Machine-learning estimates, not calculations

Calculations on the nearest-neighbour configuration of Ti occupying one Hf site and a single Mn atom replacing Hf in monoclinic HfO2 with surrogate HSE06 yield a stabilization energy of the pair in Mn_Hf(+1) + Ti_Hf(0) → Mn_Hf–Ti_Hf(+1) of 0.15 eV.